Machine-learning estimates, not calculations

With ML-predicted HSE06, we obtain for a complex of a Be interstitial and interstitial O in alpha-quartz SiO2 (P3221) (remark: shallow levels aren't counted) a distance of the +2/+1 level below the conduction band of 6.64 eV.

Calculations on Br substituting for O next to a V_Ge vacancy in rutile GeO2 with ML-HSE06 (remark: shallow levels aren't counted) yield a +1/0 transition level relative to the CBM (downward) of 2.41 eV.

Calculations on the W_Hf-C_i complex in Hf0.5Zr0.5O2 in hafnia's polar orthorhombic form, with Hf and Zr in alternate (001) planes with ML-predicted HSE06 (remark: shallow levels aren't counted) yield an energy of the +4/+2 transition below the conduction band bottom of 2.86 eV.

With ML-predicted HSE06, we obtain for N on O's site next to interstitial Be in monoclinic HfO2 (remark: shallow levels aren't counted) a depth of the +6/+5 level below the CBM of 4.7 eV.

Calculations on a complex of Au at a C site and substitutional N on the C sublattice in 4H-SiC with ML-HSE06 (remark: shallow levels aren't counted) yield a distance of the +2/+1 level below the conduction band of 2.68 eV.

Calculations on one Ag atom in place of a host Si atom and N at a site normally held by Si side by side in silicon with surrogate HSE06 (remark: shallow levels aren't counted) yield a ε(0/-1) measured down from the conduction band edge of 0.46 eV.

Calculations on a complex of As replacing a Ga atom and a vacancy on the Ga site in zinc-blende GaAs with ML-estimated HSE06 (remark: shallow levels aren't counted) yield a transition level below conduction band (+1/0) of 1.26 eV.

With ML-predicted HSE06, we obtain for the nearest-neighbour pair of substitutional N on the O site and one K atom in an interstitial position in bixbyite In2O3 (Ia-3) (remark: shallow levels aren't counted) a E_C − ε(+3/+2) of 1.48 eV.

Calculations on the 1NN complex of C substituting for Ga with the Sc_Ga substitutional defect in β-Ga2O3 (C2/m) with surrogate HSE06 (remark: shallow levels aren't counted) yield a transition level below conduction band (+2/+1) of 3.68 eV.

Calculations on Mo on B's site next to N on B's site in bulk hexagonal BN with estimated HSE06 (remark: shallow levels aren't counted) yield a depth of the 0/-1 level below the CBM of 1.42 eV.